# ML estimates (not first-principles results)

We ran ML-r2SCAN+rVV10 on bilayer AlI3 (remark: this method failed a lab check) and found that its W_sep is 0.166 J/m2.
We ran ML-DFT (r2SCAN) on SrSn4Se6 (P1) and found that its r2SCAN high-frequency relative permittivity is 10.7.
When Ge at the Al position in rhombohedral CdAlAsSe (R3m) is calculated with ML-hybrid DFT (HSE06) (remark: further charges may be stable), the (+1/0) charge transition level above the VBM is 1.80 eV.
We ran ML-DFT (r2SCAN) on rhombohedral K2ZrW3O12 (potassium zirconium tungsten oxide) (R-3m) (remark: without LO-TO splitting) and found that its highest phonon wavenumber at q = 0 (without LO–TO splitting) is 980 cm^-1.